Estimated by a model fitted to DFT

We ran surrogate HSE06 on the K_Si-Na_i pair in c-Si and found that its complex binding energy with E_F at mid-gap is 0.87 eV.
We ran surrogate HSE06 on a vacancy of O next to interstitial C in rutile SnO2 (remark: shallow levels aren't counted) and found that its transition level for +1/0 relative to the VBM is 2.56 eV.
We ran ML-HSE06 on the Fe_Al-Al_i complex in alpha-Al2O3 [R-3c] (remark: shallow levels aren't counted) and found that its +2/+1 ionization level above the VBM is 5.72 eV.
When a complex of B on the Ga sublattice and substitutional Mn on the Ga site at nearest-neighbour separation in β-Ga2O3 is calculated with ML-estimated HSE06, the binding energy (Fermi level at the host's own trapped hole's level) is -0.04 eV.
When Ta_int in charge state +2 in ZrO2 [P42/nmc] (tetragonal) is calculated with estimated r2SCAN, the migration barrier is 2.1 eV.
We ran ML-predicted HSE06 on substitutional Al on the Ga site adjacent to the Mo_Ga substitutional defect in zinc-blende GaAs [F-43m] (remark: shallow levels aren't counted) and found that its energy of the +2/+1 transition above the valence band top is 0.19 eV.
We ran surrogate r2SCAN on the -1 state of vacancy-assisted Cr on C sites (with V_C) in diamond and found that its migration energy is 7.56 eV.
When the nearest-neighbour configuration of a single N interstitial and a single Mo atom replacing Y in bixbyite Y2O3 is calculated with ML-estimated HSE06, the fixed-charge binding energy (q = +3) is 0.37 eV.
We ran ML-estimated HSE06 on the Lu_Hf-Mg_Hf complex in monoclinic HfO2 (remark: shallow levels aren't counted) and found that its transition level above valence band (0/-1) is 0.94 eV.
When vanadium diffusing interstitially in wurtzite AlN (q=0) is calculated with ML-predicted r2SCAN, the migration barrier is 2.01 eV.
When the Ge_Mg-Sc_Mg pair in periclase (MgO) is calculated with estimated HSE06 (remark: shallow levels aren't counted), the distance of the +3/+1 level below the conduction band is 2.75 eV.
When Se at an O site beside a C_O substitution in α-quartz SiO2 is calculated with surrogate HSE06 (remark: shallow levels aren't counted), the ε(+1/0) referenced to the valence band edge is 2.88 eV.
We ran ML-estimated HSE06 on tantalum at a zirconium site paired with a zinc atom occupying a hafnium site in HfZrO4 [Pc] (an ordered alloy) and found that its charge-conserving binding energy for Ta_Zr(+1) + Zn_Hf(-1) → Ta_Zr–Zn_Hf(0) is 0.39 eV.
When a complex of Se on the O site and a Zr_Si substitution in hafnon (HfSiO4) is calculated with ML-estimated HSE06 (remark: shallow levels aren't counted), the E(+2/+1) − E_VBM is 1.77 eV.
We ran ML-r2SCAN on vacancy-assisted Sn on C sites (with V_C) in the -2 charge state in 3C-SiC and found that its kinetic barrier to long-range diffusion is 5 eV.
We ran surrogate r2SCAN on interstitially diffusing Ru carrying total charge +3 in In0.5Ga0.5As, with In and Ga in alternate (001) planes (the real alloy is mostly random) and found that its long-range migration barrier is 1.08 eV.
We ran ML-HSE06 on Li on the In sublattice immediately neighbouring F at an interstitial site in zinc-blende InP and found that its binding energy (attraction positive) for Li_In(-2) + F_i(-1) → Li_In–F_i(-3) is -0.41 eV.
When a complex of a sodium atom at an interstitial site and a W_i interstitial in 2H-WSe2 is calculated with surrogate HSE06 (remark: shallow levels aren't counted), the transition level above valence band (+3/+2) is 0.44 eV.
We ran estimated HSE06 on the nearest-neighbour configuration of Ge occupying one In site and As at a site normally held by O in bixbyite In2O3 and found that its binding energy in the neutral charge state is 1.78 eV.
We ran ML-estimated r2SCAN on interstitial Si in the -2 charge state in GaSb [F-43m] (zinc-blende) and found that its activation energy for migration is 0.8 eV.
When Ti at a site normally held by Zn paired with substitutional Ag on the Zn site at nearest-neighbour distance in zincite (ZnO) is calculated with ML-HSE06 (remark: shallow levels aren't counted), the transition level above valence band (+2/+1) is 0.32 eV.
When the -1 state of Ga_F with a neighbouring V_F in CaF2 (fluorite-type) is calculated with estimated HSE06, the migration barrier is 2.44 eV.
When a nearest-neighbor pair of a H_i interstitial and Zr replacing a Be atom in wurtzite BeO is calculated with ML-HSE06 (remark: shallow levels aren't counted), the ε(0/-1) referenced to the valence band edge is 7.39 eV.
When Mn substituting for Al and the Nb_Al substitutional defect side by side in rhombohedral LaAlO3 [R-3c] is calculated with ML-estimated HSE06 (remark: shallow levels aren't counted), the +3/+2 level below the conduction band minimum is 3.9 eV.